Surrogate-model predictions

NbB(001) on Ti8Se3(001) was studied in surrogate r2SCAN+rVV10, where its W_sep equals 3.94 J/m2. TiC(100) on Ca4Al6O13(100) was studied in surrogate r2SCAN+rVV10 (remark: this method failed a lab check: work of separation), where its W_sep equals 1.66 J/m2. the Ce(001)/LaGaO3(120) interface was studied in surrogate r2SCAN+rVV10 (remark: this method failed a lab check: a work of adhesion's change between two substrates), where its W_sep equals 2.24 J/m2. TiW(111) [bcc (111)] on MnAs(10-10) was studied in surrogate r2SCAN+rVV10, where its W_sep equals 3.23 J/m2. Within surrogate r2SCAN+rVV10, LaGa2(0001) on HoTl(110) is found to have a W_sep of 2.2 J/m2. ZrSiSe(001) on body-centered cubic W(100) was studied in surrogate r2SCAN+rVV10, where its W_sep equals 2.16 J/m2. Li(110) on LiTaO3(11-20) was studied in surrogate r2SCAN+rVV10 (remark: this method failed a lab check: work of separation), where its W_sep equals 1.69 J/m2. Within surrogate r2SCAN+rVV10, Fm-3m Rh(111) on C2/c Pd5B2(201) is found to have a W_sep of 3.78 J/m2.